Egyptian blue (calcium copper silicate) by ML-r²SCANh -> low-frequency dielectric constant 5.75